Machine-learning estimates for known or invented materials

With ML-r²SCAN, we obtain for Ca2CrN3 (C2/c, no. 15) an electron Fröhlich coupling constant of 1.91.